Within ML-DFT-HSE06, (O2)GeF5 [P1, No. 1] is found to have a normal-incidence reflectivity from ε∞ of 0.044.

CeHo3Bi2O12 [Pmmm, No. 47] was studied in ML-DFT-HSE06, where its normal-incidence reflectivity from ε∞ equals 0.14.

Within ML-DFT-HSE06, zirconium tungstate [Pmn21, No. 31] is found to have a normal-incidence reflectivity from ε∞ of 0.08.

SrAuF4 [I4/mcm, No. 140] was studied in ML-DFT-HSE06, where its normal-incidence reflectivity from ε∞ equals 0.054.

Fe2SiSe4 [P-3, No. 147] was studied in ML-DFT-r2SCAN, where its normal-incidence reflectivity from ε∞ equals 0.27.

Within ML-r²SCAN+U and HSE06, CoW7(P2O7)8 [P-1] is found to have a normal-incidence reflectivity from ε∞ of 0.08.

Within ML-DFT-HSE06, Ba6PrY3O12 [R-3c, No. 167] is found to have a normal-incidence reflectivity from ε∞ of 0.10.

MgMo2O6 [P42/mnm, No. 136] was studied in ML-PBEsol+U, where its normal-incidence reflectivity from ε∞ equals 0.22.

NdCoTeO6 [P-31c, No. 163] was studied in ML-r²SCAN+U, where its normal-incidence reflectivity from ε∞ equals 0.12.

CuCrAs2Se6 [C2] was studied in ML-r²SCAN+rVV10 and PBEsol+U, where its normal-incidence reflectivity from ε∞ equals 0.37.

αII-oxovanadium(V) phosphate was studied in ML-DFT-r2SCAN, where its normal-incidence reflectivity from ε∞ equals 0.12.

CsF [Pbcm] was studied in ML-DFT-HSE06, where its normal-incidence reflectivity from ε∞ equals 0.041.